Output of a DFT surrogate for known or invented materials (not calculations)

* AuPt2Zr2LaSb4 [I-42d]: ML-r2SCAN predicted E_g 0.76 eV
* amorphous Hf71Zr29 oxynitride with 21% N: ML-r2SCAN (remark: a learned potential made the glass) static relative permittivity ε_r 23.4
* RbKIn2Pb2 [P4mm]: ML-r2SCAN ω_p 2.98 eV
* Hf2CuS4 [Fd-3m], (110) surface: ML-r2SCAN E_surf 0.85 J m-2
* PtIrRh2Mn4 [I4/mmm], (001) surface: ML-r2SCAN work function 4.36 eV
* NbIr3/3C-SiC(110): ML-r2SCAN γ_int 2.27 J m-2
* AlSrGeN3 [P21], V_{N}^{0}, N-rich conditions: ML-r2SCAN E_form 3.45 eV
* monolayer hafnium disulfide supported on bismuth(0001): ML-r2SCAN+rVV10 work of separation without relaxation 0.29 J m-2